Machine-learning estimates, not calculations

4H-SiC, As(Si) diffusing via V(Si) [0]
functional: estimated r2SCAN
migration energy: 4.67 eV

monoclinic HfO2, single Fe interstitial in the first coordination shell of an extra O atom between lattice sites
functional: surrogate HSE06
remark: shallow levels aren't counted
+4/+3 level below the conduction band minimum: 5.03 eV

wurtzite GaN in P63mc, Fe_i defect and the Be-on-Ga substitution on neighbouring sites
functional: ML-estimated HSE06
binding energy (positive if they attract) (Be_Ga(-1) + Fe_i(+2) → Be_Ga–Fe_i(+1)): 2.1 eV

monoclinic ZrO2, Ba on Zr's site next to Ta on Zr's site
functional: ML-estimated HSE06
binding energy of the pair in charge state +2: 0.07 eV

Si-I, nearest-neighbour pair of Ag at a site normally held by Si and Ag on the Si sublattice
functional: ML-predicted HSE06
remark: shallow levels aren't counted
transition level below conduction band (+1/0): 1.06 eV

α-quartz SiO2, single Be atom replacing Si and one Nb atom in place of a host Si atom on neighbouring sites
functional: surrogate HSE06
binding energy of the -1 complex: 2.72 eV

wurtzite AlN in P63mc, Br at a N site paired with substitutional Ca on the Al sublattice
functional: estimated HSE06
complex binding energy, Br_N(+2) + Ca_Al(0) → Br_N–Ca_Al(+2): 0.63 eV

Al2O3 in C2/m, substitutional P on the O sublattice diffusing with a O vacancy with charge -1, θ-phase
functional: ML-predicted r2SCAN
migration barrier: 4.37 eV